the Al<sub>2</sub>Sc<sub>5</sub>Te<sub>2</sub>(021) surface in Cmce was studied in ML-r2SCAN+rVV10, where its surface energy equals 1.06 J/m2.
Within ML-r2SCAN, YCo2NiZn2 in Cmmm is found to have a formation energy of -0.22 eV/atom.
Within ML-r2SCAN+rVV10, Sn(100) on Sc2Si2O7(110) (thortveitite structure) (remark: this method failed a lab check) is found to have a work of separation of 0.39 J/m².
Within ML-r2SCAN+rVV10, face-centered cubic Au(111) covered by trigonal ZrS<sub>2</sub>(0001) (remark: this method failed a lab check) is found to have a work of separation of 0.74 J/m².